Estimated by a model fitted to DFT

{"compound": "CeO2 (110) with an Y (0001) overlayer", "method": "surrogate r2SCAN+rVV10", "remark": "this method failed a lab check: a work of adhesion's change between two substrates", "work of separation [J m⁻²]": 3.43}
{"compound": "Pbam Y4C5(100) on Pm-3m HfIr3(110)", "method": "surrogate r2SCAN+rVV10", "work of separation [J m⁻²]": 3.28}
{"compound": "ScB2 (0001)/6H SiC (0001)A interface", "method": "surrogate r2SCAN+rVV10", "remark": "this method failed a lab check: work of separation", "work of separation [J m⁻²]": 4.14}
{"compound": "ZrS (001)/hexagonal CdSe (11-20) interface", "method": "surrogate r2SCAN+rVV10", "remark": "this method failed a lab check: work of separation", "work of separation [J m⁻²]": 0.58}
{"compound": "Mo2B (211)/TiSi2 (010) (Fddd) interface", "method": "surrogate r2SCAN+rVV10", "work of separation [J m⁻²]": 4.09}
{"compound": "BP (110)/MgWO4 (010) interface", "method": "surrogate r2SCAN+rVV10", "work of separation [J m⁻²]": 0.54}
{"compound": "Pm-3m SrMg(100) on I41md TaP(001)", "method": "surrogate r2SCAN+rVV10", "work of separation [J m⁻²]": 2.85}
{"compound": "LiB3O5 (100)/RbCl (110) interface", "method": "surrogate r2SCAN+rVV10", "work of separation [J m⁻²]": 0.49}
{"compound": "V3S (110)/RuSb2 (101) interface", "method": "surrogate r2SCAN+rVV10", "remark": "this method failed a lab check: work of separation", "work of separation [J m⁻²]": 2.38}
{"compound": "RbN3 (001)/NaF (100) interface", "method": "surrogate r2SCAN+rVV10", "work of separation [J m⁻²]": 0.18}
{"compound": "Cr3C2 (101)/hexagonal MoS2 (0001) interface", "method": "surrogate r2SCAN+rVV10", "remark": "this method failed a lab check: work of separation", "work of separation [J m⁻²]": 1.11}
{"compound": "Pnma PtSi(011) on R-3m NaInS2(10-11)", "method": "surrogate r2SCAN+rVV10", "remark": "this method failed a lab check: work of separation", "work of separation [J m⁻²]": 0.93}
{"compound": "Al (110)/Fe3Si (100) interface", "method": "surrogate r2SCAN+rVV10", "work of separation [J m⁻²]": 3.67}
{"compound": "ErMg (110)/V2B3 (010) interface", "method": "surrogate r2SCAN+rVV10", "work of separation [J m⁻²]": 3.24}
{"compound": "YbPd (110)/TiIr3 (110) interface", "method": "surrogate r2SCAN+rVV10", "work of separation [J m⁻²]": 3.4}
{"compound": "PtSn (10-10)/ThP (100) interface", "method": "surrogate r2SCAN+rVV10", "work of separation [J m⁻²]": 1.61}
{"compound": "I-4 Ti3Ge(110) on Pm-3m PdCu3(100)", "method": "surrogate r2SCAN+rVV10", "work of separation [J m⁻²]": 3.34}
{"compound": "YTaO4 (010)/BAs (110) interface", "method": "surrogate r2SCAN+rVV10", "work of separation [J m⁻²]": 0.94}
{"compound": "I4/mmm Mn2Au(110) on I4/mmm Sm2O2Te(102)", "method": "surrogate r2SCAN+rVV10", "remark": "this method failed a lab check: work of separation", "work of separation [J m⁻²]": 1.19}
{"compound": "I4/mcm W5Si3(100) on Fmmm Cs2P3(001)", "method": "surrogate r2SCAN+rVV10", "remark": "this method failed a lab check: work of separation", "work of separation [J m⁻²]": 0.81}
{"compound": "ScPt3 (111)/SrMg2Sb2 (0001) interface", "method": "surrogate r2SCAN+rVV10", "remark": "this method failed a lab check: work of separation", "work of separation [J m⁻²]": 1.84}
{"compound": "Mo3Te4 (01-12)/SiO2 (100) (P41212) interface", "method": "surrogate r2SCAN+rVV10", "remark": "this method failed a lab check: work of separation", "work of separation [J m⁻²]": 1.31}
{"compound": "SnF4 (001)/CsPbF3 (110) interface", "method": "surrogate r2SCAN+rVV10", "work of separation [J m⁻²]": 0.27}
{"compound": "Fm-3m Co2MnAl(110) on Fm-3m HoS(100)", "method": "surrogate r2SCAN+rVV10", "work of separation [J m⁻²]": 2.12}